ML estimates for materials that may not exist (not calculations):

When the (010) surface of InSi3Ge3BAs10 (space group Cc) (from the bulk band edges) is calculated with ML-r2SCAN+rVV10, the E_vac − E_VBM is 4.95 eV.

We ran ML-HSE06 on the (1 1 1) facet of PtCs2I6 (space group No. 225) (from the bulk band edges) and found that its E_vac − E_VBM is 6.03 eV.

When the (100) surface of GdBiAl2O6 (space group Imm2) (from the bulk band edges) is calculated with ML-HSE06, the E_vac − E_VBM is 6.51 eV.

When the (1 1 0) facet of CuTl2KO2 (space group No. 58) (from the bulk band edges) is calculated with ML-HSE06, the E_vac − E_VBM is 4.01 eV.

We ran ML-r2SCAN on the (0 2 3) facet of Al2SrS4 (space group No. 66) (from the bulk band edges) and found that its E_vac − E_VBM is 6.61 eV.

When the (3 1 -1) facet of PbTl2GeCl6 (space group No. 12) (from the bulk band edges) is calculated with ML-r2SCAN+rVV10, the E_vac − E_VBM is 5.66 eV.

We ran ML-r2SCAN on the (2 0 1) facet of HfMgSb2O8 (space group No. 65) (from the bulk band edges) and found that its E_vac − E_VBM is 7.73 eV.

We ran ML-HSE06 on the (1 1 -1) facet of Ag3ZnCa2SbAs2O12 (space group No. 2) (from the bulk band edges) and found that its E_vac − E_VBM is 6.58 eV.

When the (0 0 1) facet of NdKO2 (space group No. 141) (from the bulk band edges) is calculated with ML-r2SCAN (remark: 4f levels left out), the E_vac − E_VBM is 3.73 eV.

We ran ML-HSE06 on the (1 0 0) facet of RuRbBr3 (space group No. 2) (from the bulk band edges) and found that its E_vac − E_VBM is 5.38 eV.

We ran ML-r2SCAN+rVV10 on the (1 0 0) facet of MgCuYTe3 (space group No. 11) (from the bulk band edges) and found that its E_vac − E_VBM is 5.28 eV.

When the (10-11) facet of Sr2RbAtO6 (space group No. 148) (from the bulk band edges) is calculated with ML-r2SCAN, the E_vac − E_VBM is 4.47 eV.

When the (1 0 -2) facet of La2S3 (space group No. 11) (from the bulk band edges) is calculated with ML-r2SCAN, the E_vac − E_VBM is 5.78 eV.

When the (1 0 3) facet of WK2O4 (space group No. 139) (from the bulk band edges) is calculated with ML-r2SCAN, the E_vac − E_VBM is 5.97 eV.

We ran ML-r2SCAN+rVV10 on the (0 1 1) facet of pentahydroborite (CaB2O(OH)6·2H2O) (from the bulk band edges) and found that its E_vac − E_VBM is 6.53 eV.

When the (100) surface of C4H14F2N2O10P2Th2 (space group P-1) (from the bulk band edges) is calculated with ML-r2SCAN+rVV10, the E_vac − E_VBM is 7.21 eV.